Calculated results with some random noise added

* rutile SnO2, substitutional nitrogen on the oxygen sublattice beside indium replacing a tin atom: approximate HSE06 (remark: at or just beyond a band edge in HSE06) position of the -1/-2 level above the VBM 2.56 eV
* monoclinic HfO2 [P21/c], interstitial N atom adjacent to the H_i defect: approximate HSE06 (remark: H_i–N_i(-2) can rearrange into a lower defect; the host may rearrange around H_i–N_i(-2); H_i–N_i can rearrange into a lower defect) ε(0/-2) − E_V 3.3 eV